Output of a DFT surrogate for possibly hypothetical materials (not first-principles results)

According to ML-r²SCAN, the (11-20) surface of Mo2GaC (space group P63/mmc) has a γ_surf of 2.1 J m⁻².